Estimates, from a fitted model

Columns: ML-estimated melting point [kelvin]; ML-estimated shear modulus [GPa]; ML-estimated Young's modulus [GPa]; ML-estimated maximum zone-centre phonon frequency [wavenumbers]
Ti2Nd 1428 21.7 57 226
Fe2SiGeO7 1490 62 165 1012
TbZr3Ta7O25 2070 87 221 933
C12I3F5 591 5.0 12.6 1884
Be2Pt 1817 82 212 659
Co5Pd3Ce2 [#72] 1334 41.1 117 263
ZnRbH6N3 603 14.1 36.2 3335
Mn3CuP2 1293 65 162 376
NbFe1.3085Ni0.0835Te3 1236 21.2 55 271
Rb4S3Pb 975 7.3 19.3 251
CaGe3Br7 513 8.7 21.9 248
SmRb3Br6 1002 6.2 16.0 176
Co2HfGe [#225] 1856 83 213 228
SbBr5 (antimony(V) bromide) 317 4.54 11.8 270
InAlO3 [#2] 2226 90 241 750
ReBr4 (rhenium(IV) bromide) [#61] 554 7.6 19.6 294
Pb6Al2SCl12 660 9.0 23.0 460
Hg3Bi2S2Br8 647 9.0 23.5 288
Fe2As2O7 1263 40.3 105 935
CaKH3 1029 20.0 46.6 1117
PdMnSi 1324 53 141 356
Sc3CsO5 [#19] 2179 53 137 729
AlInBr4 440 4.41 11.3 393
Zr4AgRu2Pt3 1783 63 176 253
BiK3Cl6 763 7.7 19.6 254
NaHgAs 825 16.8 42.5 194
AgTcTe4 1039 19.5 49.5 231
In6Au7Ge16 621 20.0 57 195
InAl 584 12.9 34.7 215
TeP4 798 18.5 46.5 484
Li3PrGa3BS9 1176 23.8 61 675
Ru2SnZr 2176 114 284 216